Approximate values: calculated results with some random noise added.

Q: What is the approximate HSE06 shift in band alignment of Al0.5Ga0.5As with respect to GaAs for phosphorus substituted for arsenic at the interface of Al0.5Ga0.5As grown on GaAs(001) (areal density 1.56 × 10¹⁴ cm⁻²)? A: 0.01 eV.
In this work, the 3D migration barrier for Ca migration by the interstitial mechanism in BN (F-43m, zinc-blende, charge +2) (remark: In r2SCAN a form with the displaced host atom further from the guest, or the host further rearranged, lies up to 0.3 eV below the lowest compact form) at the approximate r2SCAN level is 2.6 eV.
Using approximate r2SCAN+rVV10 with HSE06 band edges, we find that the valence band step from the substrate to the film for WSe2(0001) on ZrS3(001) is about 1.13 eV.
The value we adopt for the approximate r2SCAN+rVV10 with HSE06 band edges conduction band step from the substrate to the film of P-4m2 AlInAs2(100) [zincblende (110)] on I4/mmm La2O2Te(103) is about -1.0 eV.
Going by approximate HSE06, the segregation energy E_seg from the Si0.5Ge0.5 interior for beryllium occupying Ge or Si lattice sites at the interface of Si0.5Ge0.5 on (111)-oriented silicon (areal density 1.95 × 10¹⁴ cm⁻²) (remark: the alloy is an ordered stand-in) should be 0.09 eV.
The value we adopt for the approximate HSE06 (2+/+) thermodynamic transition level above the valence band edge of the yttrium-lanthanum pair (Y(Al)–La(Al)) in alpha-aluminium oxide (R-3c) is about 0.18 eV.
The short answer is that the approximate r2SCAN (VASP, relaxed) segregation energy relative to the bulk for the Sb-for-Si substitution in layer 4 of wide a-Ti0.50(Si,Ge)0.50/Si0.5Ge0.5 interface sample 3 (site 1, NN: 2 Ge + 2 Si) is about -0.97 eV.
This section concerns the interface of GaAs with GaP1−xSbx (x = 0.4375) on GaAs(110), whose conduction band step from the first layer to the second layer in approximate HSE06+SOC is about 0.2 eV.
The approximate r2SCAN value of the ΔE_m for migration in the (0 0 1) plane for the boron–vacancy pair moving on the aluminum sublattice in aluminum nitride (AlN) (-3 charge state) is about 2.19 eV.
When the vacancy-phosphorus pair (v(N)–P(N)) in gallium(III) nitride (GaN) is treated with approximate r2SCAN, the binding energy E_b for (P(N)–v(N))⁻ from P(N)⁰ + v(N)⁻ (positive if bound) is about 0.96 eV.
We consider the nitrogen-nitrogen pair (N(O)–N(O)) in zirconium orthosilicate (ZrSiO4) (I41/amd), for which the approximate r2SCAN lowest total energy found for defects 4.93 Å apart minus that of the nearest pair in the -2 charge state is about 0.05 eV.
Question: For the silicon-boron pair (Si(N)–B(Si)) in beta-silicon nitride (remark: B_Si–Si_N(-2) can rearrange into a lower defect; B_Si–Si_N can rearrange into a lower defect), what is the binding energy E_b for (B(Si)–Si(N))²⁻ from B(Si)⁻ + Si(N)⁻ (positive if bound) in approximate HSE06? Answer: 0.52 eV.
Method: approximate HSE06; property: binding energy E_b for Fermi energy at the conduction band edge (positive if bound); structure: Cl on Te's site next to interstitial H in ZnTe (F-43m) (remark: the host may rearrange around Cl_Te(-1)); value: -0.25 eV.
In the approximate r2SCAN description of interstitial indium (In(i)) diffusion in hexagonal lanthanum(III) oxide (P-3m1, +3 charge state) (remark: The lowest form's or the saddle's largest moves, in the smaller cell and then in HSE06, add up to over 0.8 Å, so HSE06's value is less sure), the migration barrier ΔE_m in all three dimensions (upper limit) is about 3.38 eV.
Based on approximate r2SCAN, the segregation energy per defect for a Σ19(116) grain boundary in W with B in hole 1 is estimated at -3.46 eV.
